Learned estimates of DFT results for known or invented materials (not calculations).

amorphous 53.8Al₂O₃·26.2SrO·20SiO₂
functional: an ML model of a learned potential
density (d): 3.11 g/cm^3

V₂(CrO₄)₃ [C2/c], temp. 300 K
functional: ML-r²SCAN+U
lattice thermal conductivity κl in the absence of isotopic disorder: 2.07 W m-1 K-1

Pd(001)/ZnF₂(110)
functional: ML-r²SCAN+rVV10 with HSE06 band edges
electron Schottky barrier: 1.85 eV

Ti₄CSb₂ (210) surface [Pbam]
functional: ML-GGA-PBEsol
specific surface energy: 1.35 J m-2

amorphous 84La₂O₃·16Bi₂O₃
functional: ML-r²SCAN+rVV10
remark: a learned potential made the glass
mass per unit volume: 6.58 g/cm^3

ZrSe₂ monolayer on a CoSi₂(110) electrode
functional: ML-r²SCAN+rVV10
work of separation without relaxation: 0.76 J m-2

Zr₃InC₂Bi [P2/m]
functional: ML-r²SCAN
unscreened plasma frequency ωp from the r²SCAN functional: 4.23 eV

MnCoAsF [P4mm]
functional: ML-r²SCAN+rVV10
rigidity modulus: 35.8 GPa